# Properties predicted by machine learning for possibly hypothetical materials (not first-principles results)

We ran ML-r2SCAN meta-GGA on ScZnAgAu (space group F4̄3m, no. 216) and found that its interband ε2 at 1 eV is 29.5.
We ran ML-r2SCAN meta-GGA on BaLaPd₄ (space group F4̄3m, no. 216) and found that its interband ε2 at 1 eV is 24.1.
When La2Y2BeAlZn8Cu4 (space group Amm2) is calculated with ML-r2SCAN meta-GGA, the interband ε2 at 1 eV is 37.6.
We ran ML-r2SCAN+rVV10 on LaSi₂Sb₂ (space group Cmcm, no. 63) and found that its interband ε2 at 1 eV is 24.5.